Output of a DFT surrogate for possibly hypothetical materials

We ran ML-r2SCAN+rVV10 with HSE06 band edges on monolayer WSi₂N₄ supported on Ti₃C₂Cl₂ (remark: this method failed a lab check) and found that its n-type SBH is 1.90 eV. When monolayer ZrSe₂ supported on TiS₂ is calculated with ML-r2SCAN+rVV10 with HSE06 band edges (remark: this method failed a lab check), the n-type SBH is 0.88 eV. We ran ML-r2SCAN+rVV10 with HSE06 band edges on monolayer BiOCl supported on PdBi₂ (remark: this method failed a lab check) and found that its n-type SBH is -0.34 eV. When monolayer PbI₂ supported on 1T-TaSe₂ is calculated with ML-r2SCAN+rVV10 with HSE06 band edges (remark: this method failed a lab check), the n-type SBH is 0.73 eV.